Estimates from a network trained on simulations for known or invented materials (not simulated directly).

La$_3$In/ZnO(0001) interface by ML-r²SCAN -> interface energy -6.21 J/m²
Fr2NaInCl6 (space group P1) by ML-r2SCAN+rVV10 -> hole mass 5.5 m_e
tetragonal TiPd$_6$Ni (space group P4/mmm, #123) by ML-r²SCAN -> predicted band gap 0.00 eV
cubic K$_4$CdNp$_3$O$_{12}$ (space group Im$\bar{3}$m, #229), nitrogen incorporated on the oxygen sublattice (N$_\text{O}$) by ML-r2SCAN with HSE06 band edges (remark: further charges may be stable) -> transition level above valence band (0/-1) 2.02 eV